None of the values below was calculated or measured; each is a machine-learned estimate of what the named method would yield. Some random noise has been added.

Going by surrogate HSE06 hybrid DFT, the binding energy of the complex for neutral defects (> 0 is attractive) for the complex formed by Pd at an interstitial site and Fe at an interstitial site in fluorite CeO$_{2}$ should be about 1.37 eV.
Our surrogate HSE06 hybrid DFT estimate of the pair binding energy (isolated defects minus complex) for neutral defects for a Ni substitutional neighboring a Sn substitutional (NiSi–SnSi) in diamond cubic Si is 0.2 eV.
In this work, the Eb (positive if bound) for neutral pair from neutral constituents for a selenium–gallium defect pair (Se_Ge–Ga_Ge) in germanium at the surrogate HSE06 hybrid DFT level is 1.6 eV.
System: Be on Ge's site next to interstitial Ta in alpha-quartz GeO2 (P3121); functional: surrogate HSE06 hybrid DFT; pair binding energy for neutral pair from neutral constituents (energy released on pairing): 6.7 eV.
For Mn on C's site next to interstitial Hf in C (Fd-3m), the surrogate HSE06 hybrid DFT binding energy (positive if they attract) (between neutral defects) is 6.9 eV.
Going by surrogate r2SCAN+rVV10, the work of separation (relaxed separated slabs minus the joined interface, per unit area, with the impurity on its preferred side) for Ru (0001) deposited over 0.50 ML of C on BiOCl (001) (remark: this method failed a lab check: a work of adhesion's change between two substrates) should be 0.4 J/m².
The predicted binding energy (positive if they attract) (between neutral defects) for a pair made of an interstitial cobalt atom and an interstitial fluorine atom (Co_i–F_i) in HfO2 (Pca2_1), using surrogate HSE06 hybrid DFT, is 4.7 eV.
Note on the vacancy-B pair (V_Al–B_i) in rhombohedral perovskite AlLaO3: association energy for neutral pair from neutral constituents (positive if bound) with surrogate HSE06 hybrid DFT is about 8.9 eV.
The relaxed work of separation that surrogate r2SCAN meta-GGA assigns to Ir (001) in contact with Ta₃N₅ (011) across an interface containing F at 2.7 atoms per nm² (remark: not checked against measurements) is 2.1 J/m².
For the work of separation for the K (110)/TiSi (001) stack with S at 1.71 monolayer coverage between the layers (remark: this method has passed no lab check, and failed one on pairs that react), the surrogate r2SCAN+rVV10 value is about 1.0 J/m².
For a vacancy with two N on neighbouring lattice sites in silicon (Si) after capturing a single Ru interstitial, the surrogate HSE06 hybrid DFT trapping energy (energy released when the neutral cluster binds one more neutral interstitial) is about 2.3 eV.
Evaluating the binding energy (positive if they attract) (between neutral defects) for Li_{Si}-Cu_{Si} in diamond cubic elemental silicon with surrogate HSE06 hybrid DFT gives about 1.6 eV.
This section concerns a Bi–C defect pair (Bi$_{Ga}$–C$_{i}$) in GaAs, whose pairing energy for neutral defects (positive = bound) in surrogate HSE06 hybrid DFT is about 0.9 eV.
Note that the surrogate HSE06 hybrid DFT binding energy (energy cost of separating the pair) for neutral defects for Cd_La-Sb_O in A-La2O3 is 1.7 eV.
For the Bi-Co pair (Bi_Si–Coᵢ) in diamond cubic Si (Fd3̄m, #227), the binding energy for neutral pair from neutral constituents (energy cost of separating the pair) at the surrogate HSE06 hybrid DFT level of theory is about 0.74 eV.
The surrogate r2SCAN meta-GGA number for the film-substrate work of separation (including relaxation, with the impurity remaining on the surface where it is more stable) of Bi (0001)/BaO-terminated BaTiO₃ (001) with an amount of F equivalent to 1.83 ML between film and substrate (remark: not checked against measurements) is 0.9 J/m².
In the case of the Sb (0001)-on-Si-terminated CoSi (111) interface carrying 8.3 atoms of O per square nanometre (remark: this method has passed no lab check, and failed one on pairs that react), the relaxed work of adhesion from surrogate r2SCAN+rVV10 is about 0.6 J/m².
Using surrogate HSE06 hybrid DFT, we find that the binding energy of the complex for neutral defects (positive if bound) for a complex of Mn at the La position and Mg at the La position in rhombohedral lanthanum aluminum oxide is 0.7 eV.
